Machine-learning estimates, not calculations

## monoclinic HfO2, first-neighbour pair formed by the O monovacancy and N at a site normally held by O
ML-HSE06 results
binding energy (positive if they attract) (N_O(+2) + v_O(+2) → N_O–v_O(+4)): -0.38 eV

## SiC (space group P63mc), vacancy-mediated S diffusion, 4H, on Si's site, paired with a vacancy of Si, charge -1
ML-HSE06 results
migration barrier: 4.81 eV

## monoclinic Ga2O3, nearest-neighbour configuration of the Li_i defect and a single Co interstitial
ML-predicted HSE06 results
binding energy (positive if they attract) (between neutral defects): -0.28 eV

## TiO2, mobile interstitial Ga with charge +1, rutile
ML-r2SCAN results
diffusion barrier: 0.71 eV

## wurtzite AlN (space group P63mc), Mn_Al substitutional defect and a single N interstitial on neighbouring sites
ML-predicted HSE06 results
binding energy of the complex formed via Mn_Al(0) + N_i(0) → Mn_Al–N_i(0): 1.7 eV

## cubic Y2O3 (space group Ia-3), As on the Y sublattice immediately neighbouring substitutional C on the Y site
ML-HSE06 results
remark: shallow levels aren't counted
+4/+3 charge-state transition energy above the VBM: 0.13 eV

## bixbyite In2O3, Sc substituting for In next to an O atom at an interstitial site
ML-estimated HSE06 results
binding energy (positive if they attract) (Fermi level at the host's own trapped hole's level): 0.35 eV

## θ-Al2O3, interstitially diffusing Ru with charge +2
estimated r2SCAN results
migration barrier: 1.38 eV

## HfZrO4 (space group Pc), 1NN complex of an interstitial Mn atom with C substituting for O, an ordered alloy
surrogate HSE06 results
remark: shallow levels aren't counted
transition level above valence band (0/-1): 3.42 eV

## h-BN (space group P63/mmc), Ba on B's site next to a vacancy of N
estimated HSE06 results
remark: shallow levels aren't counted
transition level above valence band (+1/0): 1.47 eV

## α-quartz SiO2, Hf on Si's site next to Zn on Si's site
estimated HSE06 results
binding energy for Hf_Si(0) + Zn_Si(-2) → Hf_Si–Zn_Si(-2): 0.04 eV

## wurtzite GaN (space group P63mc), Mo at a site normally held by Ga immediately neighbouring interstitial Na
ML-estimated HSE06 results
remark: shallow levels aren't counted
+2/+1 ionization level above the VBM: 1.98 eV

## GeO2 (space group P42/mnm), N_O-V_O pair in the -1 charge state, rutile
ML-r2SCAN results
migration energy: 3.71 eV

## zinc-blende InP, In_i interstitial next to a Ni interstitial
ML-HSE06 results
binding energy (positive if they attract) (between neutral defects): 0.37 eV

## crystalline InGaZnO4, with Ga and Zn ordered in rows, Be on Ga's site next to Zr on Ga's site
ML-HSE06 results
binding energy (positive if they attract) (Be_Ga(0) + Zr_Ga(+1) → Be_Ga–Zr_Ga(+1)): 0.2 eV

## GaP (space group F-43m), W substituting Ga and migrating via a Ga vacancy carrying total charge 0, zinc-blende
ML-predicted r2SCAN results
rate-limiting migration barrier: 2.37 eV

## ZnTe (space group F-43m), Si atom at an interstitial site with charge 0, zinc-blende
ML-estimated HSE06 results
migration barrier: 0.55 eV

## monoclinic ZrO2, extra, interstitial Na atom beside In replacing a Zr atom
estimated HSE06 results
binding energy (positive if they attract) (In_Zr(-1) + Na_i(+1) → In_Zr–Na_i(0)): 0.47 eV

## tungstenite (WS2) (space group P63/mmc), C-on-S substitution next to substitutional Hf on the W site
ML-predicted HSE06 results
pair binding energy at total charge -2: 0.1 eV

## silicon, phosphorus at a silicon site next to tantalum on the silicon site
surrogate HSE06 results
remark: shallow levels aren't counted
transition level above valence band (+2/+1): 0.46 eV